# ML estimates for materials that may not exist (not calculations)

Formula, Symmetry, Functional, F_vib(1000 K) [meV atom⁻¹]
Ag4BeSi2S7, Cc, ML-r²SCAN, -364
NiAu₂(NH₃)₂(CN)₄, C2/c, ML-r2SCAN+rVV10, -90
KMnZrF₇ (potassium manganese zirconium fluoride), C2/m, ML-r2SCAN+U, -321
Cu2ZnGeTe3O, Cm, ML-r2SCAN+rVV10, -426